Estimated by a model fitted to DFT

I-42d CuGaSe2(110) on I-42d MgSiAs2(110) / ML-estimated r2SCAN+rVV10 / interface separation energy: 0.72 J/m^2
Pcca BiGaO3(100)/P4/nmm LiOH(001) / ML-estimated r2SCAN+rVV10 / interface separation energy: 0.49 J/m^2